Surrogate-model predictions

{"formula": "monoclinic HfO2", "sg": "P21/c", "case": "Ca on Hf's site next to interstitial Ni", "xc": "ML-DFT-HSE06", "remark": "shallow levels aren't counted", "transition level above valence band (0/-1) [eV]": 2.77}